{"formula": "AuSr2Ge3", "sg": "P6/mmm, no. 191", "xc": "ML-DFT (r2SCAN)", "incompressibility [GPa]": 58}
{"formula": "Ni2RbK2O4", "sg": "P1, no. 1", "xc": "ML-r²SCAN+U", "incompressibility [GPa]": 37.4}
{"formula": "TlKCl4", "sg": "I4_1/a, no. 88", "xc": "ML-r²SCAN+rVV10", "incompressibility [GPa]": 17.9}
{"formula": "Mg2AuTi", "sg": "P4/mmm, no. 123", "xc": "ML-DFT (r2SCAN)", "incompressibility [GPa]": 83}
{"formula": "Mg6PtAl3S2", "sg": "C2/m", "xc": "ML-r²SCAN+rVV10", "incompressibility [GPa]": 62}
{"formula": "GaCo6Ge", "sg": "P-6m2, no. 187", "xc": "ML-DFT (r2SCAN)", "incompressibility [GPa]": 176}
{"formula": "Nb8Co8PbSr15O48", "sg": "P1, no. 1", "xc": "ML-r²SCAN+U", "incompressibility [GPa]": 171}
{"formula": "FeMn3Ge6", "sg": "Cm, no. 8", "xc": "ML-DFT (r2SCAN)", "incompressibility [GPa]": 75}
{"formula": "Cu2La16P8S7", "sg": "P-4m2, no. 115", "xc": "ML-DFT (r2SCAN)", "incompressibility [GPa]": 78}
{"formula": "BiTl2Ta5Sb", "sg": "Pm, no. 6", "xc": "ML-DFT-PBEsol", "incompressibility [GPa]": 91}
{"formula": "GeTi36GaSi16N18", "sg": "P-6m2", "xc": "ML-DFT (r2SCAN)", "incompressibility [GPa]": 192}
{"formula": "Pd4Sn3Co2Mn4Ho2", "sg": "I4/mmm, no. 139", "xc": "ML-DFT (r2SCAN)", "incompressibility [GPa]": 112}
{"formula": "HfGa4CS6", "sg": "F-43m, no. 216", "xc": "ML-DFT (r2SCAN)", "incompressibility [GPa]": 80}
{"formula": "Co9AlNbZr", "sg": "R-3m, no. 166", "xc": "ML-DFT (r2SCAN)", "incompressibility [GPa]": 179}
{"formula": "Ag4Au4Te", "sg": "Ima2", "xc": "ML-DFT (r2SCAN)", "incompressibility [GPa]": 102}
{"formula": "LaTi4Pd2", "sg": "P-3m1", "xc": "ML-DFT (r2SCAN)", "incompressibility [GPa]": 98}